| compound | space group | functional | splitting between the lowest and second-lowest conduction bands [eV] |
|---|---|---|---|
| tetragonal Cs₅LiO₂S | No. 123 | ML-r²SCAN+rVV10 | 0.7 |
| triclinic potassium trithiostannate (K₂SnS₃) | No. 2 | ML-r²SCAN+rVV10 | 0.5 |
| RbTlCdSe3 | C2 | ML-r²SCAN+rVV10 | 1.4 |
| monoclinic Ti₈F₄N₁₆O₂ | No. 14 | ML-r²SCAN+rVV10 | 0.0 |